Predictions of a model fitted to DFT for known or invented materials (not first-principles results)

Formula, Symmetry, System, Method, Remark, Result
LiTaWS₄, Pmma, -, ML-r2SCAN+rVV10, -, B0 75 GPa
ZrOs on a ZnS(001) substrate, -, -, ML-r2SCAN with HSE06 band edges, this method failed a lab check, electron injection barrier 0.9 eV
TiCuSi, Pnma, "neutral silicon vacancy (VSi), in the silicon-rich limit", ML-DFT (r2SCAN), -, E_f 3.0 eV
AgSnSiSe₄, I4̄, "silicon–silver anti-site defect pair, charge: 0", ML-r2SCAN+rVV10, -, total energy change on exchanging the positions of two nearby atoms 1.6 eV
CaPdAl₄, Cmcm, -, ML-DFT (r2SCAN), -, B0 80 GPa
Zr₄Sc₂V₉Ga₇CN₆, P3m1, -, ML-DFT (r2SCAN), -, intraband plasma frequency 2.0 eV
Cu₃Pd₃Te₈ (0001) surface, R3̄m, -, ML-DFT (r2SCAN), -, E_surf 0.3 J m⁻²
"a-ZrAlLaSiON (23.1 at.% Zr, 5.8 at.% Al, 4 at.% La, 3.2 at.% Si, 57.6 at.% O and 6.4 at.% N)", -, -, ML-r2SCAN+rVV10, a learned potential made the glass, mass density ρm 5.1 g cm⁻³
amorphous Ga41Sb35Ta24, -, -, ML-r2SCAN+rVV10, a learned potential made the glass, mass density ρm 8.4 g cm⁻³
Ti4Fe3Cu, Im-3m, "neutral Cu vacancy, Cu-rich", ML-DFT (r2SCAN), -, E_f 1.1 eV
Cu2Au6Ag, P42/mnm, (100) surface, ML-DFT (r2SCAN), -, E_surf 1.1 J m⁻²
Sr₂BiScSe₆, P2₁/c, "selenium vacancy (VSe), growth conditions giving the lowest defect formation energy", ML-r2SCAN with HSE06 band edges, further charges may be stable, defect formation enthalpy with the Fermi energy at midgap 0.7 eV
"In₀.₀₆₂₅Ga₀.₉₃₇₅N/Mg₀.₃₇₅Zn₀.₆₂₅O heterojunction, strained to GaN (101̄0)", -, -, ML-HSE06 with spin–orbit coupling, this method failed a lab check, hole barrier from In₀.₀₆₂₅Ga₀.₉₃₇₅N into Mg₀.₃₇₅Zn₀.₆₂₅O 0.4 eV
Ba₃FeMo₂O₉, P4/mmm, -, ML-DFT (r2SCAN), -, modulus of rigidity 90 GPa
RaLaZnRuO₆ (001) surface, Cm, -, ML-DFT (r2SCAN), -, E_vac − E_VBM 3.9 eV
"ErGa2 on Si(110), with segregated C", -, -, ML-r2SCAN with HSE06 band edges, this method failed a lab check; 4f levels left out, electron injection barrier 0.4 eV